Surrogate-model predictions for real and hypothetical materials (not simulated directly)

* orthorhombic NbTe₂B₄ (Immm): ML-r²SCAN colour CIELAB (L*) 71.2
* tetragonal Mg₁₂Zr₁₂Sc₃Bi₂Pt₂ (I4/mmm): ML-r²SCAN colour CIELAB (L*) 80.0
* cubic ScCuPtAl (F4̄3m): ML-r²SCAN colour CIELAB (L*) 75.5
* orthorhombic SrPd₅P₃ (Cmcm): ML-r²SCAN colour CIELAB (L*) 77.2